Machine-learning estimates, not calculations

[estimated r2SCAN+rVV10] Cmce CoGe2(110) on Cmcm YSi(001): interfacial work of separation = 2.74 J/m2
[estimated r2SCAN+rVV10] TaC(100) grown on Na2PtO2(010) (remark: this method failed a lab check: work of separation): interfacial work of separation = 1.51 J/m2
[estimated r2SCAN+rVV10] CuAl2(110) grown on NdMg2(110): interfacial work of separation = 2.29 J/m2
[estimated r2SCAN+rVV10] AlTi4N3(0001) grown on BeTe(111)B (remark: this method failed a lab check: work of separation): interfacial work of separation = 2.4 J/m2
[estimated r2SCAN+rVV10] Pm-3m LiTl(111) on P42/nmc HfO2(001) (remark: this method failed a lab check: work of separation): interfacial work of separation = 1.04 J/m2
[estimated r2SCAN+rVV10] Im-3m Mo(100) on P4/mmm NbRu(101): interfacial work of separation = 4.91 J/m2
[estimated r2SCAN+rVV10] Mo2N(001) grown on CsCl(100) (remark: this method failed a lab check: work of separation): interfacial work of separation = 0.66 J/m2
[estimated r2SCAN+rVV10] ScNiBi(110) grown on KAgO(101): interfacial work of separation = 0.7 J/m2